Machine-learning estimates, not calculations

With ML-predicted HSE06, we obtain for the vacancy-molybdenum pair (VO–MoHf) in monoclinic hafnium oxide (remark: shallow levels aren't counted) a transition level above valence band (+2/+1) of 3.34 eV.